PbWF<sub>3</sub>(SF<sub>3</sub>) in P-1, No. 2 by ML-r2SCAN => hole effective mass m<sub>h</sub>* 4.5 m_0
CaMg<sub>2</sub>Al<sub>2</sub>N<sub>4</sub> in Cm, No. 8 by ML-r2SCAN => hole effective mass m<sub>h</sub>* 1.60 m_0
Ca<sub>2</sub>HfSiO<sub>6</sub> in P2<sub>1</sub>/c, No. 14 by ML-r2SCAN => hole effective mass m<sub>h</sub>* 3.03 m_0
ZrSb<sub>2</sub>S<sub>4</sub>Cl<sub>2</sub>F<sub>4</sub> in C222<sub>1</sub>, No. 20 by ML-r2SCAN => hole effective mass m<sub>h</sub>* 2.41 m_0
BaCoPaO5 in C2/c by ML-r2SCAN+U => hole effective mass m<sub>h</sub>* 4.5 m_0
LuPS2 in P2/c by ML-r2SCAN+U => hole effective mass m<sub>h</sub>* 0.73 m_0
AgH<sub>2</sub>SeI in P-1, No. 2 by ML-r2SCAN+rVV10 => hole effective mass m<sub>h</sub>* 1.04 m_0
In4Fe2Se3S6 in R-3m by ML-r2SCAN+rVV10 => hole effective mass m<sub>h</sub>* 1.53 m_0
C<sub>13</sub>H<sub>6</sub>S<sub>12</sub> in P-1, No. 2 by ML-r2SCAN+rVV10 => hole effective mass m<sub>h</sub>* 3.9 m_0
Cs<sub>2</sub>RbAg<sub>3</sub>Sb<sub>2</sub> in R-3m, No. 166 by ML-r2SCAN+rVV10 => hole effective mass m<sub>h</sub>* 0.84 m_0
Sr4Sc3Cu5S11 in C2/m by ML-r2SCAN => hole effective mass m<sub>h</sub>* 0.89 m_0
Al<sub>6</sub>TeSe<sub>12</sub> in R-3, No. 148 by ML-r2SCAN => hole effective mass m<sub>h</sub>* 1.37 m_0
NbIrSn in F-43m by ML-r2SCAN => hole effective mass m<sub>h</sub>* 0.72 m_0
SrZn<sub>3</sub>(CO<sub>3</sub>)<sub>4</sub> in P1, No. 1 by ML-r2SCAN => hole effective mass m<sub>h</sub>* 4.5 m_0
AgSeO4 in Pnma by ML-r2SCAN => hole effective mass m<sub>h</sub>* 2.49 m_0
AlBi3CSe2Cl9 in P-1 by ML-r2SCAN+rVV10 => hole effective mass m<sub>h</sub>* 4.1 m_0
LaZr<sub>2</sub>Cl<sub>6</sub> in C2/m, No. 12 by ML-r2SCAN+U+rVV10 => hole effective mass m<sub>h</sub>* 2.83 m_0
P<sub>6</sub>H<sub>10</sub>Cl<sub>2</sub>N<sub>2</sub> in P-4m2, No. 115 by ML-r2SCAN+rVV10 => hole effective mass m<sub>h</sub>* 1.38 m_0
cesium sodium scandium chloride in Fm-3m, No. 225 by ML-r2SCAN+rVV10 => hole effective mass m<sub>h</sub>* 2.30 m_0
Zr2C2SeO10 in R-3m by ML-r2SCAN+rVV10 => hole effective mass m<sub>h</sub>* 3.8 m_0
C<sub>17</sub>H<sub>10</sub>BrBiO<sub>3</sub> in P-1, No. 2 by ML-r2SCAN+rVV10 => hole effective mass m<sub>h</sub>* 6.2 m_0
Ag3LaRh2O6 in C2/m by ML-r2SCAN => hole effective mass m<sub>h</sub>* 3.3 m_0
K4Ni2SnGeF12 in P3m1 by ML-r2SCAN+U => hole effective mass m<sub>h</sub>* 4.6 m_0
YIn(AsO<sub>4</sub>)<sub>2</sub> in I-4m2, No. 119 by ML-r2SCAN => hole effective mass m<sub>h</sub>* 3.3 m_0
La<sub>5</sub>Bi<sub>3</sub>Al<sub>8</sub>O<sub>24</sub> in P1, No. 1 by ML-r2SCAN => hole effective mass m<sub>h</sub>* 3.14 m_0
CaGaF<sub>5</sub> in C2/c, No. 15 by ML-r2SCAN+U => hole effective mass m<sub>h</sub>* 8.7 m_0
Li2NiO2 in I4/mmm by ML-r2SCAN => hole effective mass m<sub>h</sub>* 2.76 m_0
terbium oxyselenide in I4/mmm, No. 139 by ML-r2SCAN => hole effective mass m<sub>h</sub>* 0.62 m_0
Cs<sub>2</sub>B<sub>2</sub>O(PO<sub>4</sub>)<sub>2</sub> in P-1, No. 2 by ML-r2SCAN => hole effective mass m<sub>h</sub>* 17.1 m_0
Al3In4GaSe9O3 in P3m1 by an ML model of a calculation of effective masses (r2SCAN on HSE06's structure, without spin-orbit coupling) => mean hole effective mass m<sub>h</sub>* 1.27 m_0
Ge<sub>4</sub>H<sub>7</sub>N<sub>3</sub>O<sub>5</sub>S in Cc, No. 9 by ML-r2SCAN+rVV10 => hole effective mass m<sub>h</sub>* 7.5 m_0
Cu<sub>8</sub>V<sub>7</sub>MoO<sub>32</sub> in P1, No. 1 by ML-r2SCAN+U => hole effective mass m<sub>h</sub>* 6.0 m_0